Machine-learning estimates, not calculations

formula	method	remark	work of separation W_sep [J m⁻²]
Pm-3m MgAg(111) on P63/mmc K3Sb(0001)	estimated r2SCAN+rVV10	this method failed a lab check: work of separation	0.8
R3̄m Bi₃Se₄(0001) on an Imm2 Cu₂SnTe₃(101) substrate	estimated r2SCAN+rVV10	-	0.5
P2₁/m ZrTe₃(001) on a P6₃/mmc Cd(101̄0) substrate	estimated r2SCAN+rVV10	-	0.6
Ru(0001) on top of Ti-terminated Ti₅Si₃(101̄1)	estimated r2SCAN+rVV10	this method has passed no lab check, and failed one on pairs that react	4.9